Machine-learning estimates for materials that may not exist (not first-principles results):

MnPd$_{3}$Zn$_{2}$ in Cmmm was studied in ML-DFT (r2SCAN), where its crystal density equals 9.8 g/cm3. Within ML-DFT (r2SCAN), Tb$_{6}$Mg$_{23}$As in C222$_{1}$ is found to have a reflectivity (550 nm) of 67.0 %.